Wherever a method is named below, the value is a machine-learned estimate of what it would give, not a calculation or measurement. Some random noise has been added.

Result for W(110) in contact with MoN(10-11) (δ-MoN structure) across an interface containing 1.3e15 atoms/cm² of N (remark: not checked against measurements), ML-estimated r2SCAN level, impurity-modified work of separation: 2.0 J/m².
The ML-estimated r2SCAN prediction for the relaxed interfacial work of separation of the interface between Ir(001) and bismite-type Bi2O3(010) containing 4.1e14 atoms/cm² of C (remark: not checked against measurements) is 0.6 J/m².
Here the total binding energy (fully separated minus clustered, neutral charge states throughout) for the vacancy-dopant cluster AsSb3V in germanium is given by ML-estimated HSE06 as 5.8 eV.
Within ML-estimated HSE06, the binding energy (cost of moving the two defects far apart, all species neutral) for the 1NN complex of Y at a site normally held by Ga with the Mn interstitial in GaSb (F-43m) comes to about 0.7 eV.
Note on one C atom in an interstitial position as a nearest neighbour of P at a site normally held by Mg in rock-salt MgO: pair binding energy (energy of the isolated neutral defects minus that of the neutral pair) with ML-estimated HSE06 is 5.1 eV.
Property: best-site segregation energy; system: interstitial C at the plane of contact between Gd3Si5 (AlB2 type with ordered vacancies) and Ge(111) (remark: an idealized interface); ML-estimated r2SCAN value: about -3.4 eV.
In the ML-estimated HSE06 description of tetragonal SrTiO3 with interstitial Na sitting right next to an extra Pd atom between lattice sites, the defect binding energy (pair and separate parts all uncharged, positive means bound) is 1.29 eV.
Note that the ML-estimated r2SCAN energy of segregation (dopant at the optimal interface site minus dopant in the semiconductor) for a single F interstitial at the junction of AuZn and Si(110) (remark: an idealized interface) is -1.7 eV.
Here the binding energy (separated minus paired, all defects neutral) for ZnTe (F-43m) containing Si on the Te sublattice and C occupying one Te site as nearest neighbours is given by ML-estimated HSE06 as 0.4 eV.
Modelling the nearest-neighbour configuration of one Ga atom in place of a host Ti atom and As substituting for O in TiO2 (I41/amd) with ML-estimated HSE06, one finds that the neutral complex binding energy is 1.4 eV.
The film-substrate work of separation (including relaxation, with the impurity remaining on the surface where it is more stable) obtained with ML-estimated r2SCAN+rVV10 for Rh(001) on Sc2O3(110) (bixbyite structure) with F at 0.11 monolayer coverage where the two meet (remark: this method failed a lab check: a work of adhesion's change between two substrates) is about 1.6 J/m².
The ML-estimated r2SCAN+rVV10 prediction for the work of separation (relaxed separated slabs minus the joined interface, per unit area, with the impurity on its preferred side) of the interface between Sn(100) and ZrN(001) (rock salt structure) containing a sheet density of 9.5e14 Mn atoms per cm² (remark: this method has passed no lab check, and failed one on pairs that react) is 3.1 J/m².
The value we adopt for the ML-estimated r2SCAN interface segregation energy of one Zn atom in an interstitial position at the Si(110) face beneath a layer of NbGe2 (remark: an idealized interface) is about -2.42 eV.
The table lists the ML-estimated HSE06 neutral binding energy (referenced to the two isolated neutral defects, positive if pairing is favoured) for one F atom in an interstitial position with the Br_Ge substitutional defect as its nearest neighbour in SiGe, ordered as zinc blende (the real alloy is random) as 2.50 eV.
